# Output of a DFT surrogate for materials that may not exist (not calculations)

amorphous 39.9Y2O3–35TiO2–25.2SrO (mol%) by ML-r2SCAN (remark: a learned potential made the glass) -> static dielectric constant ε_0 18
amorphous 80.2GeO2–19.8Bi2O3 (mol%) by ML-r2SCAN (remark: a learned potential made the glass) -> static dielectric constant ε_0 12
amorphous Si45Zn36Se19 oxide by ML-r2SCAN (remark: a learned potential made the glass) -> static dielectric constant ε_0 6.8
amorphous 78.8TiO2–13.9Ta2O5–7.3La2O3 (mol%) by ML-r2SCAN (remark: a learned potential made the glass) -> static dielectric constant ε_0 27
a-As34Ge16S45Se5 by ML-r2SCAN (remark: a learned potential made the glass) -> static dielectric constant ε_0 9
a-Zr0.52Y0.37Hf0.11O0.743N0.714 by ML-r2SCAN (remark: a learned potential made the glass) -> static dielectric constant ε_0 25
a-W0.67Li0.33O1.324N0.567 by ML-r2SCAN (remark: a learned potential made the glass) -> static dielectric constant ε_0 14
amorphous 49.3B2O3–50.7MgO (mol%) by ML-r2SCAN (remark: a learned potential made the glass) -> static dielectric constant ε_0 5.8